Estimates for ideal, clean interfaces

According to surrogate r2SCAN+rVV10, P42/mnm IrO2(100) on Pm-3m KHgF3(110) (remark: this method failed a lab check: work of separation) has a work of separation of 1.77 J/m².